Crystal	Symmetry	Functional	DOS at the Fermi level [per eV per atom]
orthorhombic Y2Cu5Zn5	Pmmm	ML-DFT (r2SCAN)	0.47
tetragonal Ti2MnGe2	P4/mbm	ML-DFT (r2SCAN)	0.54
monoclinic Ca5Zn4	C2/m	ML-DFT (r2SCAN)	0.8
orthorhombic SrAg3Au	Aea2	ML-DFT (r2SCAN)	0.33
trigonal Ta21Ga28NiRh17	P-3m1	ML-DFT (r2SCAN)	0.33
orthorhombic Pd6In5Sn	Cmmm	ML-DFT (r2SCAN)	0.31
HoTaN2	R-3m	ML-DFT (r2SCAN)	0.32
orthorhombic Y3P2Se	Immm	ML-r²SCAN+rVV10	0.25
orthorhombic ordered Ba1.5Sr1.5Zn4	Immm	ML-DFT (r2SCAN)	0.7
tetragonal ordered CaIn0.5Ga0.5	P4/mmm	ML-DFT (r2SCAN)	0.42
orthorhombic CaNi2Sn3	Cmcm	ML-DFT (r2SCAN)	0.37
cubic SrRhGa	P213	ML-DFT (r2SCAN)	0.41
YScW6	P2/m	ML-DFT (r2SCAN)	0.7
orthorhombic Ca6SrZn5	Cmmm	ML-DFT (r2SCAN)	0.7
tetragonal Cr2Lu3	I4/mmm	ML-DFT (r2SCAN)	0.60
trigonal MgSc2Mn3O9	P-3c1	ML-r²SCAN+U	0.10
Cu4Ge6AsRh2	Pm	ML-DFT (r2SCAN)	0.28
hexagonal Mo5Sn3B	P63/mcm	ML-DFT (r2SCAN)	0.61
rhombohedral As	R-3m	ML-r²SCAN+rVV10	0.10
orthorhombic Y3Cu2Si3	Cmcm	ML-DFT (r2SCAN)	0.43
La9Ti2In4N7	P2/m	ML-DFT (r2SCAN)	0.33
monoclinic Rh2Pd2Pt3	C2/m	ML-DFT (r2SCAN)	1.3
tetragonal YInRhGe2	I-42m	ML-DFT (r2SCAN)	0.27
orthorhombic Sr2MgSi2	Cmmm	ML-DFT (r2SCAN)	0.39